Formula & Space group & Functional & Hole polaron effective mass [m₀] \\
\hline
KGaSe2 & P1 & ML-r²SCAN+rVV10 and r²SCAN & 2.1 \\
InSbTe & Pnma & ML-r2SCAN meta-GGA & 0.4 \\
Ag4HfTe4 & I-42m & ML-r²SCAN+rVV10 and r²SCAN & 0.9 \\
Sn3SiS5 & P21 & ML-r2SCAN meta-GGA & 1.3 \\
RaSrCaH6 & Pma2 & ML-r2SCAN meta-GGA & 2.7 \\
Ba2Al2Se5 & Pbca & ML-r²SCAN+rVV10 and r²SCAN & 3.3 \\
AgBi5S8 & F-43m & ML-r2SCAN meta-GGA & 2.5 \\
BaGa2Te4 & Cccm & ML-r²SCAN+rVV10 and r²SCAN & 0.7 \\
La2MgPdO6 & P21/c & ML-r2SCAN meta-GGA & 6 \\
cubic double perovskite Ba2YTaO6 & - & ML-r2SCAN meta-GGA & 7 \\
Na2S2 & P-62m & ML-r²SCAN+rVV10 and r²SCAN & 4 \\
VAg3Se2S2 & P-1 & ML-r²SCAN+rVV10 and r²SCAN & 0.8 \\
TeI4 & C2/c & ML-r²SCAN+rVV10 and r²SCAN & 2.0 \\
MgCdMo2Se8 & P21/c & ML-r²SCAN+rVV10 and r²SCAN & 1.6 \\
LiScS2 & P3m1 & ML-r²SCAN+rVV10 and r²SCAN & 1.3 \\
K2FeSi18H19 & P4/m & ML-r2SCAN meta-GGA & 5 \\
Na2B2Se5 & C2/c & ML-r2SCAN meta-GGA & 1.9 \\
Ta2Pd3S8 & Pbam & ML-r2SCAN meta-GGA & 1.6 \\
Sb2Te3 & P-3m1 & ML-r²SCAN+rVV10 and r²SCAN & 0.14 \\
Ag2InGaSe4 & P-1 & ML-r2SCAN meta-GGA & 0.5 \\
TeO & P212121 & ML-r2SCAN meta-GGA & 1.4 \\
Cd4TeS3 & P-43m & ML-r²SCAN+rVV10 and r²SCAN & 0.9 \\
LiTl3B4Te10 & C2 & ML-r2SCAN meta-GGA & 0.8 \\
TlHoTe2 & R-3m & ML-r²SCAN+rVV10 and r²SCAN & 0.23 \\